A fitted model's guesses for real and hypothetical materials (not simulated directly):

When the iron–titanium anti-site defect pair in FeTi3S6 (P-31c) (charge: 0) is calculated with ML-r2SCAN, the formation energy of a close antisite pair is 0.76 eV. We ran ML-r2SCAN on the lutetium–lead anti-site defect pair in Lu2Pb2O7 (Fd-3m) (charge: 0) and found that its formation energy of a close antisite pair is 1.74 eV. We ran ML-r2SCAN on the chromium–nitrogen anti-site defect pair in Ti2Cr3P2W3N10 (P4/mmm) (charge: 0) and found that its formation energy of a close antisite pair is 6.68 eV. We ran ML-r2SCAN on the boron–yttrium anti-site defect pair in YMnCo2B2 (P6/mmm) (charge: 0) and found that its formation energy of a close antisite pair is 6.58 eV.